Estimates for ideal, clean interfaces

Within estimated r²SCAN+rVV10, tetragonal Mo<sub>2</sub>N(001) on top of orthorhombic NiSi(111) is found to have a work of interfacial separation of 3.34 J m-2.
cubic YB<sub>12</sub>(110) on top of TiSi<sub>2</sub>(010) (Cmcm) was studied in estimated r²SCAN+rVV10, where its work of interfacial separation equals 3.62 J m-2.
MAX-phase V<sub>2</sub>GaC(10-10) on top of cubic NiMnSb(110) was studied in estimated r²SCAN+rVV10, where its work of interfacial separation equals 1.84 J m-2.
monoclinic TaSb<sub>2</sub>(001) on top of B1 CdO(100) was studied in estimated r²SCAN+rVV10 (remark: this method failed a lab check: work of separation), where its work of interfacial separation equals 2.33 J m-2.
α-W(110) on top of cubic BN(111)A was studied in estimated r²SCAN+rVV10 (remark: this method failed a lab check: work of separation), where its work of interfacial separation equals 4.25 J m-2.
tetragonal Sr<sub>2</sub>ZnN<sub>2</sub>(001) on top of cubic MnSe(100) was studied in estimated r²SCAN+rVV10, where its work of interfacial separation equals 1.36 J m-2.
P63/mmc Pt2Si3(0001) on P63/mmc Er(0001) was studied in estimated r²SCAN+rVV10, where its work of interfacial separation equals 3.67 J m-2.
Within estimated r²SCAN+rVV10, body-centered cubic Mo(110) on top of monoclinic TaON(100) (remark: this method failed a lab check: work of separation) is found to have a work of interfacial separation of 2.51 J m-2.
Within estimated r²SCAN+rVV10, hexagonal LaCu<sub>2</sub>(10-11) on top of B2 HoHg(111) is found to have a work of interfacial separation of 2.18 J m-2.
Within estimated r²SCAN+rVV10, cubic YMg(110) on top of orthorhombic Mo<sub>2</sub>C(010) is found to have a work of interfacial separation of 3.61 J m-2.
hexagonal MnSb(10-10) on top of tetragonal Si<sub>3</sub>Ge(110) [diamond structure (100)] was studied in estimated r²SCAN+rVV10 (remark: this method failed a lab check: work of separation), where its work of interfacial separation equals 1.73 J m-2.
Within estimated r²SCAN+rVV10, tetragonal Pd<sub>4</sub>Se(001) on top of C11b TaNi<sub>2</sub>(110) is found to have a work of interfacial separation of 4.32 J m-2.
Within estimated r²SCAN+rVV10, P-3m1 Li2CeP2(0001) on F-43m ZnSe(111)A is found to have a work of interfacial separation of 0.87 J m-2.
Within estimated r²SCAN+rVV10, Pbcn V2C(110) on P4/nmm LaOF(100) (remark: this method failed a lab check: work of separation) is found to have a work of interfacial separation of 1.96 J m-2.
Within estimated r²SCAN+rVV10, L21 Co<sub>2</sub>MnSn(100) on top of NaCl-type NdSb(100) is found to have a work of interfacial separation of 2.47 J m-2.
Sr(111)/NbC(110) (rock salt type) was studied in estimated r²SCAN+rVV10 (remark: this method has passed no lab check, and failed one on pairs that react), where its work of separation (WoS) equals 2.45 J m-2.
Within estimated r²SCAN+rVV10, tetragonal Mo<sub>3</sub>B<sub>2</sub>(100) on top of zircon-type ZrSiO<sub>4</sub>(110) (remark: this method failed a lab check: work of separation) is found to have a work of interfacial separation of 1.41 J m-2.
C2/m CoGe(001) on P4/nmm NdSF(001) was studied in estimated r²SCAN+rVV10 (remark: this method failed a lab check: work of separation), where its work of interfacial separation equals 1.61 J m-2.
orthorhombic Ag<sub>3</sub>Sn(100) on top of cubic CoGa(110) was studied in estimated r²SCAN+rVV10, where its work of interfacial separation equals 2.09 J m-2.
Within estimated r²SCAN+rVV10, Cmcm CaTi2O4(021) on Immm Nb3B4(001) is found to have a work of interfacial separation of 3.18 J m-2.
Within estimated r²SCAN+rVV10, cubic C(111) on top of cubic CuCl(111)A is found to have a work of interfacial separation of 1.05 J m-2.
Within estimated r²SCAN+rVV10, B1 LiF(100) on top of orthorhombic In<sub>4</sub>Se<sub>3</sub>(010) is found to have a work of interfacial separation of 0.17 J m-2.
trigonal PtSe<sub>2</sub>(0001) on top of t-HfO<sub>2</sub>(101) was studied in estimated r²SCAN+rVV10 (remark: this method failed a lab check: work of separation), where its work of interfacial separation equals 0.58 J m-2.
rutile-type IrO<sub>2</sub>(110) on top of orthorhombic Cu<sub>2</sub>CdGeS<sub>4</sub>(010) was studied in estimated r²SCAN+rVV10 (remark: this method failed a lab check: work of separation), where its work of interfacial separation equals 1.48 J m-2.
hexagonal Ru<sub>7</sub>B<sub>3</sub>(10-10) on top of cubic Mo<sub>3</sub>Ge(100) was studied in estimated r²SCAN+rVV10, where its work of interfacial separation equals 5.29 J m-2.
cubic Nb<sub>3</sub>Al<sub>2</sub>C(100) on top of tetragonal Fe<sub>2</sub>B(001) was studied in estimated r²SCAN+rVV10, where its work of interfacial separation equals 4.19 J m-2.
face-centered cubic Pt(111) on top of tetragonal CoSn<sub>2</sub>(110) was studied in estimated r²SCAN+rVV10, where its work of interfacial separation equals 3.14 J m-2.
Within estimated r²SCAN+rVV10, cubic Cu<sub>3</sub>Au(111) on top of orthorhombic TaNi<sub>3</sub>(010) is found to have a work of interfacial separation of 3.71 J m-2.
Within estimated r²SCAN+rVV10, P63/mmc La(0001) on Cmcm BaPdS2(010) (remark: this method failed a lab check: work of separation) is found to have a work of interfacial separation of 1.99 J m-2.
Within estimated r²SCAN+rVV10, bcc Cr(111) on top of hexagonal Ti<sub>2</sub>AlC(0001) is found to have a work of interfacial separation of 3.54 J m-2.
Within estimated r²SCAN+rVV10, Cd(0001) on BeAl2O4(101) (olivine structure) (remark: this method failed a lab check: a work of adhesion's change between two substrates) is found to have a work of separation (WoS) of 0.66 J m-2.
Within estimated r²SCAN+rVV10, Al3Sc(111) on LiCl(001) (rock salt structure) (remark: this method failed a lab check: a work of adhesion's change between two substrates) is found to have a work of separation (WoS) of 0.33 J m-2.